Machine-learning estimates, not calculations

Formula & Symmetry & Case & Theory & Remark & Result \\
\hline
hexagonal GaN & - & chromium atom at an interstitial site beside yttrium at a gallium site & estimated HSE06 & shallow levels aren't counted & position of the +3/+2 level above the VBM 0.58 eV \\
4H-SiC & P63mc & Ca on C's site next to Mg on Si's site & estimated HSE06 & shallow levels aren't counted & +2/+1 thermodynamic level (from VBM) 0.82 eV \\
α-Al2O3 & - & Li_Al substitutional defect in the first coordination shell of one O atom in an interstitial position & ML-HSE06 & shallow levels aren't counted & transition level for +2/+1 relative to the VBM 0.44 eV \\
bixbyite In2O3 & - & beryllium replacing an indium atom beside aluminum replacing an indium atom & ML-estimated HSE06 & shallow levels aren't counted & 0/-1 thermodynamic level (from VBM) 1.33 eV \\
Hf0.5Zr0.5O2 in hafnia's polar orthorhombic form, with Hf and Zr in alternate (001) planes & - & Se-on-O substitution immediately neighbouring one Ga atom in place of a host O atom & surrogate HSE06 & shallow levels aren't counted & +3/+1 level, VBM-referenced 2.73 eV \\
polar orthorhombic HfO2 & - & Ca on Hf's site next to N on O's site & ML-HSE06 & shallow levels aren't counted & E(-1/-2) − E_VBM 2.49 eV \\